Estimates for ideal, clean interfaces

α-Pa(101) deposited on trigonal ZrTe₂(0001) by estimated r2SCAN+rVV10 → separation work 1.6 J m⁻²
Cu3Au(111) on PdCoO2(01−11) (delafossite structure) by estimated r2SCAN+rVV10 (remark: this method has passed no lab check, and failed one on pairs that react) → ideal work of separation (W_sep) 2 J m⁻²
bcc Na(100) deposited on L12 NbRh₃(100) by estimated r2SCAN+rVV10 → separation work 1.6 J m⁻²
hexagonal La₁₀Si₈O₃(101̄0) deposited on CsCl-type YbIn(111) by estimated r2SCAN+rVV10 → separation work 2 J m⁻²
orthorhombic NiSi(111) deposited on orthorhombic P(010) by estimated r2SCAN+rVV10 (remark: this method failed a lab check: work of separation) → separation work 1.7 J m⁻²
hexagonal Tm(101̄1) deposited on trigonal La₂O₃(0001) by estimated r2SCAN+rVV10 (remark: this method failed a lab check: work of separation) → separation work 1.8 J m⁻²
P-31m Ta2N(0001) on P3121 IrGe4(0001) by estimated r2SCAN+rVV10 → separation work 4.3 J m⁻²
fluorite-type PtIn₂(111) deposited on rhombohedral RbDyO₂(101̄4) by estimated r2SCAN+rVV10 (remark: this method failed a lab check: work of separation) → separation work 0.8 J m⁻²